* Bi2Sb2TeSe5 (space group Pm): ML-HSE06 hybrid DFT estimated energy gap 0.73 eV
* BaTa2O6 (space group Pmma): ML-GW (G0W0 from r²SCAN) estimated energy gap 4.38 eV
* Mg2Sc3O6F (space group P-1): ML-HSE06 hybrid DFT estimated energy gap 6.04 eV
* Na2MgTe2 (space group Cmc2_1): an ML model of an optimally tuned hybrid with spin-orbit coupling estimated energy gap 3.55 eV
* Ba2Ag2AsP (space group P-6m2): ML-HSE06 hybrid DFT estimated energy gap 0.67 eV
* NaMn3I8 (space group R-3m): ML-HSE06 hybrid DFT estimated energy gap 0.00 eV
* Cs2Ag2TeS (space group C2/m): ML-HSE06 hybrid DFT estimated energy gap 2.47 eV
* Ga4GeBi2Te (space group I-42m): ML-HSE06 hybrid DFT estimated energy gap 0.06 eV